Predictions of a model fitted to DFT for possibly hypothetical materials:

BaMnH9 (P63/mmc); ML-DFT-r2SCAN; in-plane (ab) hole effective mass 5.5 mₑ
RbTiF3 (P42nm); ML-r2SCAN+U; in-plane (ab) hole effective mass 9.7 mₑ
CaTeO4 (R-3m); ML-DFT-r2SCAN; in-plane (ab) hole effective mass 2.94 mₑ
Ac4O2S3F2 (P-3m1); ML-DFT-r2SCAN; in-plane (ab) hole effective mass 1.76 mₑ
AuCaF6 (R-3); ML-DFT-r2SCAN; in-plane (ab) hole effective mass 16.5 mₑ
RbK2ZnBr5 (I4/mcm); ML-r2SCAN+rVV10; in-plane (ab) hole effective mass 2.44 mₑ
AlHfIO6 (P312); ML-DFT-r2SCAN; in-plane (ab) hole effective mass 1.94 mₑ
GaZnCuF6 (P-31c); ML-r2SCAN+U; in-plane (ab) hole effective mass 20.4 mₑ
PdK2F6 (P4_2/mnm); ML-DFT-r2SCAN; in-plane (ab) hole effective mass 12.4 mₑ
MnK5P2 (P6_3/mmc); ML-r2SCAN+rVV10; in-plane (ab) hole effective mass 7.7 mₑ
SnSb2Te4 (R-3m); ML-r2SCAN+rVV10; in-plane (ab) hole effective mass 0.097 mₑ
MgZnLi2F6 (R3); ML-r2SCAN+U; in-plane (ab) hole effective mass 10.7 mₑ
Rb6ZrO5 (I4mm); ML-DFT-r2SCAN; in-plane (ab) hole effective mass 3.9 mₑ
CdMgNa2Cl6 (R3); ML-r2SCAN+U; in-plane (ab) hole effective mass 5.3 mₑ
K6LaSb2AuSe2 (R-3m); ML-r2SCAN+rVV10; in-plane (ab) hole effective mass 2.52 mₑ
La2Sr2C3N7Cl (R-3m); ML-r2SCAN+rVV10; in-plane (ab) hole effective mass 1.34 mₑ
MnLa4OSe6 (P6_3mc); ML-DFT-r2SCAN; in-plane (ab) hole effective mass 2.16 mₑ
Li2BaGeS4 (P3_121); ML-DFT-r2SCAN; in-plane (ab) hole effective mass 1.83 mₑ
InCu2YO4 (P-3m1); ML-DFT-r2SCAN; in-plane (ab) hole effective mass 2.35 mₑ
Cs2HBr (P4/nmm); ML-DFT-r2SCAN; in-plane (ab) hole effective mass 2.97 mₑ
CaAgGaF6 (P-31c); ML-DFT-r2SCAN; in-plane (ab) hole effective mass 9.7 mₑ
Si2Ge3P3 (P6_3/mcm); ML-r2SCAN+rVV10; in-plane (ab) hole effective mass 0.59 mₑ
ScRa3B9O18 (P6_3/m); ML-DFT-r2SCAN; in-plane (ab) hole effective mass 4.8 mₑ
HAgSn2Br6 (R3); ML-r2SCAN+rVV10; in-plane (ab) hole effective mass 1.37 mₑ